compound  symmetry  system  theory  remark  result
Rb2LaCr2AgO9  P-1  Vac_La  ML-r2SCAN with HSE06 band edges  further charges may be stable  ε(0/1-) − E_v 1.1 eV
H in the Cu matrix (T = 500 K)  -  -  ML-r²SCAN  -  grain boundary segregation free energy -0.2 eV
I4/mmm WSi2(110) on P-3m1 Ho2O2Se(0001)  -  -  ML-r2SCAN+rVV10  this method failed a lab check  work of separation 1.4 J m-2
V13Ir3 (100)  Amm2  -  ML-RPBE  -  DFT (RPBE) adsorption energy for C* 0.8 eV